Machine-learning estimates, not calculations

crystal; functional; ideal work of separation [J/m2]
tetragonal WB(112) on orthorhombic BaPd(010); ML-predicted r2SCAN+rVV10; 1.8
orthorhombic SiS2(010) on orthorhombic perovskite BaTiO3(100); ML-predicted r2SCAN+rVV10; 0.4